According to ML-DFT (r2SCAN), a (010)-oriented orthorhombic YSi2 surface (Cmcm, orthorhombic) has a work function Φ of 4.69 eV.

According to ML-r²SCAN with HSE06 band edges, substitutional Li on the Zn site in monoclinic ZnTe2O7 (P21, monoclinic) (at the allowed chemical potentials that minimize its formation energy) (remark: further charges may be stable) has a formation energy with the Fermi level at midgap of 1.44 eV.

At the ML-DFT (r2SCAN) level, HoBi2O4Br (P4/mmm) (remark: without LO-TO splitting) shows a highest Γ-point phonon frequency of 545 1/cm.

At the ML-r²SCAN+rVV10 level, amorphous Al22Se78 (remark: a learned potential made the glass) shows a density of 3.99 g/cm^3.

At the ML-DFT (r2SCAN) level, CaTaPt6 (P4/mmm) shows a plasma frequency of 3.37 eV.

At the ML-r²SCAN with hybrid band edges level, amorphous Si0.8Al0.2N1.27 on GaN (remark: a learned potential made the glass; this method failed a lab check) shows a conduction band step from GaN to Si0.8Al0.2N1.27 of 1.87 eV.

According to ML-DFT (r2SCAN), TiZrMoB glass (atomic ratio Ti:Zr:Mo:B = 65:12:4:19) (remark: a learned potential made the glass) has a density of 5.10 g/cm^3.

At the ML-hybrid DFT (HSE06) level, monoclinic KNdW2O8 (C2/m, monoclinic) (remark: without LO-TO splitting) shows a highest Γ-point phonon frequency of 961 1/cm.

According to ML-DFT (r2SCAN), the (112) surface of Ba3P2O6 (P-1) (from the bulk band edges) has an ionization potential of 3.81 eV.

According to ML-DFT (r2SCAN), Te23.1W7.7O69.2 glass (remark: a learned potential made the glass) has a dielectric constant κ (static) of 24.8.

According to ML-DFT (r2SCAN), tetragonal Mg5In2S8 (I-4m2, tetragonal) has a high-frequency dielectric constant ε_∞ (r2SCAN) of 4.33.

According to an ML model of a learned potential, amorphous As38Te53Se9 has a density of 5.29 g/cm^3.

At the ML-r²SCAN with HSE06 band edges level, Zr5Si3 on ZnO(000-1) (remark: this method failed a lab check) shows an n-type barrier height of 0.09 eV.

At the ML-DFT (r2SCAN) level, SrPt2Sb2 (Pmn21) shows a plasma frequency of 3.74 eV.

According to ML-DFT (r2SCAN), the yttrium–magnesium anti-site defect pair in orthorhombic Y4Mg2C (Cmmm, orthorhombic) (charge: 0) has a ΔE for site exchange of a nearby atom pair of 1.67 eV.

According to ML-DFT (r2SCAN), a (111)-oriented cubic PuTi6 surface (Pm-3m, cubic) has a work function Φ of 3.49 eV.